Machine-learning estimates, not calculations

[ML-estimated HSE06] ceria (CeO2), substitutional Si on the Ce site complexed with interstitial Ni: complex binding energy (positive = bound) for Si_Ce^0 + Ni_i^2+ -> (Si_Ce-Ni_i)^2+ = 1.16 eV
[ML-predicted r²SCAN] rhodium (Rh), vacancy-mediated Ag diffusion on the Rh sublattice: migration barrier = 1.86 eV
[surrogate HSE06] gallium nitride (GaN), Ga vacancy complexed with interstitial Cl (remark: shallow levels aren't counted): donor level (+/0) above Ev = 0.93 eV
[ML-predicted HSE06] zinc-blende GaAs (F-43m), Cu on Ga's site next to interstitial vanadium (V, which isn't a vacancy) (remark: shallow levels aren't counted): acceptor level (0/-) above Ev = 0.91 eV
[ML-predicted HSE06] disilicon dinitride oxide (Si2N2O) (Cmc2_1), Si vacancy complexed with interstitial Cr: complex binding energy (positive = bound) for V_Si^3- + Cr_i^0 -> (V_Si-Cr_i)^3- = 4.14 eV
[ML-predicted HSE06] magnesium oxide (MgO), substitutional Ag on the Mg site complexed with substitutional Al on the Mg site: complex binding energy (positive = bound) for Fermi level at the conduction band minimum = 0.49 eV
[ML-HSE06] silicon (Si), Pt on a lattice site complexed with interstitial Cu: complex binding energy (positive = bound) for Pt_Si^- + Cu_i^0 -> (Pt_Si-Cu_i)^- = 1.05 eV
[ML-r²SCAN] cuprite cuprous oxide, migration of the Ga interstitial, +3 charge state: migration barrier = 0.58 eV
[ML-estimated HSE06] m-zirconia, substitutional Hf on the Zr site complexed with substitutional In on the Zr site (remark: shallow levels aren't counted): donor level (+/0) above Ev = 0.41 eV
[ML-HSE06] 4H-SiC (P63mc), vacancy of C next to interstitial F (remark: shallow levels aren't counted): acceptor level (0/-) above Ev = 2.34 eV
[ML-estimated HSE06] α-SnO (P4/nmm), Ga on Sn's site next to Ti on Sn's site: complex binding energy (positive = bound) for Ga_Sn^- + Ti_Sn^0 -> (Ga_Sn-Ti_Sn)^- = -0.01 eV
[ML-estimated HSE06] corundum (alumina), substitutional C on the O site complexed with substitutional Sb on the Al site: complex binding energy (positive = bound) for C_O^2- + Sb_Al^0 -> (C_O-Sb_Al)^2- = 1.62 eV